# Approximate values from a learned model (not simulated directly)

Task: estimate the ML-r2SCAN result for a Va_Ge^× center in BaMn2Ge2 in I4/mmm, No. 139 (Ge-rich regime).
Answer: unrelaxed formation energy E_f 2.34 eV